# Predictions of a model fitted to DFT

[ML-r²SCAN+rVV10] ML PbI₂ in contact with Cd(0001): unrelaxed W_sep = 0.26 J m-2
[ML-r²SCAN+rVV10 with HSE06 band edges] Fm-3m NiSi2(110) on Pnma YCuS2(100) (remark: this method failed a lab check): Schottky barrier to the conduction band = 0.93 eV
[ML-r²SCAN+U+rVV10] CuMg₄O₅ (C2/m): predicted Eg = 1.88 eV
[ML-r²SCAN+rVV10 with HSE06 band edges] SiO₂(110) [I4̄2d]/monoclinic TiS₃(001) interface, coincidence cell 2: valence band lineup (film measured from the substrate) = -3.12 eV
[ML-r²SCAN+rVV10] CdSeO₃(H₂O) homobilayer (remark: this method failed a lab check): work of adhesion = 0.256 J m-2
[ML-r²SCAN+rVV10] BaGeS₃ (C2/c), at 300 K: phonon thermal conductivity of the isotopically pure crystal = 0.97 W m-1 K-1
[ML-r2SCAN] amorphous Sr65Si30Al5 oxide (remark: a learned potential made the glass): per-atom formation energy = -3.17 eV per atom
[ML-HSE06] BaPtF6 (P-1), (110) surface, from the bulk band edges: IP = 9.21 eV
[ML-r²SCAN+D3] amorphous Ge47As11Sb8Te25S9 (remark: a learned potential made the glass): per-atom formation energy = 0.04 eV per atom
[ML-r²SCAN+rVV10] AlPdSi (P6̄2m): predicted Eg = 0.00 eV
[ML-r2SCAN] WSi electrode on a-HfSiO₄ (remark: a learned potential made the glass; this method failed a lab check): effective work function (EWF) = 4.41 eV
[ML-r²SCAN+rVV10 with HSE06 band edges] hexagonal Hf(101̄0)/vacancy-ordered double perovskite Cs₂ZrCl₆(110) interface (remark: this method failed a lab check): Schottky barrier to the conduction band = 0.38 eV
[ML-r2SCAN] DyHf₂As₃ (P3̄m1), (112̄0) facet: surface energy = 1.05 J m-2
[ML-r²SCAN+rVV10] CoSb2Te5 (P1): shear modulus μ = 15.1 GPa
[ML-r²SCAN+rVV10] CuRbBO₃ (C2/m): formation energy = -1.89 eV per atom
[ML-r²SCAN0] Sr₃Y₄O₉ (P1): optical dielectric constant = 3.32